formula & theory & remark & result \\
\hline
half-Heusler LiZnP(110) deposited on cubic BP(110) & ML-r²SCAN+rVV10 with HSE06 band edges & - & ΔE$_v$ (LiZnP relative to BP) -0.1 eV \\
rhombohedral Bi$_4$Te$_3$(10-14) deposited on cubic Y$_2$Ti$_2$O$_7$(100) & ML-r²SCAN+rVV10 with HSE06 band edges & - & ΔE$_v$ (Bi$_4$Te$_3$ relative to Y$_2$Ti$_2$O$_7$) 3.3 eV \\
tetragonal PrOI(001) deposited on tetragonal Cu$_2$CdSnS$_4$(001) & ML-r²SCAN+rVV10 with HSE06 band edges & 4f levels left out & ΔE$_v$ (PrOI relative to Cu$_2$CdSnS$_4$) -1.6 eV \\
cubic NbRuSb(100) deposited on cubic PbSe(111) & ML-r²SCAN+rVV10 with HSE06 band edges & - & ΔE$_v$ (NbRuSb relative to PbSe) 0.1 eV \\
P63/mmc WS2(0001) on Fm-3m Cs2TeCl6(100) & ML-r²SCAN+rVV10 with HSE06 band edges & - & ΔE$_v$ (WS$_2$ relative to Cs$_2$TeCl$_6$) 0.4 eV \\
rock-salt KF(100) deposited on α-AlAsO$_4$(0001) & ML-r²SCAN+rVV10 with HSE06 band edges & - & ΔE$_v$ (KF relative to AlAsO$_4$) -0.6 eV \\
Pnma SrCaGe(100) on Pm-3m SrTiO3(110) & ML-r²SCAN+rVV10 with HSE06 band edges & - & ΔE$_v$ (SrCaGe relative to SrTiO$_3$) 3.2 eV \\
P-AuBr(001) deposited on orthorhombic FeSe$_2$(101) & ML-r²SCAN+rVV10 with HSE06 band edges & - & ΔE$_v$ (AuBr relative to FeSe$_2$) -0.4 eV \\
monoclinic Lu$_2$SiO$_5$(11-1) deposited on orthorhombic GeSe(100) & ML-r²SCAN+rVV10 with HSE06 band edges & - & ΔE$_v$ (Lu$_2$SiO$_5$ relative to GeSe) -3.3 eV \\
trigonal BaMg$_2$Sb$_2$(10-11) deposited on tetragonal BaS$_3$(100) & ML-r²SCAN+rVV10 with HSE06 band edges & - & ΔE$_v$ (BaMg$_2$Sb$_2$ relative to BaS$_3$) 1.5 eV \\
Pnnm RuSb2(010) on R-3c Ga2O3(01-12) & ML-r²SCAN+rVV10 with HSE06 band edges & - & ΔE$_v$ (RuSb$_2$ relative to Ga$_2$O$_3$) 3.1 eV \\
Pm-3m SrMnO3(100) on I-42d SiO2(110) & ML-r²SCAN+rVV10 with HSE06 band edges & - & ΔE$_v$ (SrMnO$_3$ relative to SiO$_2$) 2.1 eV \\
cubic Cu$_3$TaSe$_4$(110) deposited on rhombohedral SrNiF$_6$(11-20) & ML-r²SCAN+rVV10 with HSE06 band edges & - & ΔE$_v$ (Cu$_3$TaSe$_4$ relative to SrNiF$_6$) 2.9 eV \\
Pmmn CrSBr(001) on Pbam Bi2Al4O9(100) & ML-r²SCAN+rVV10 with HSE06 band edges & - & ΔE$_v$ (CrSBr relative to Bi$_2$Al$_4$O$_9$) -0.8 eV \\
orthorhombic BaGeO$_3$(001) deposited on cubic Ge(110) & ML-r²SCAN+rVV10 with HSE06 band edges & - & ΔE$_v$ (BaGeO$_3$ relative to Ge) -4.3 eV \\
antiperovskite Sr$_3$BiN(100) deposited on rhombohedral Bi$_2$Te$_3$(0001) & ML-r²SCAN+rVV10 with HSE06 band edges & - & ΔE$_v$ (Sr$_3$BiN relative to Bi$_2$Te$_3$) 1.0 eV \\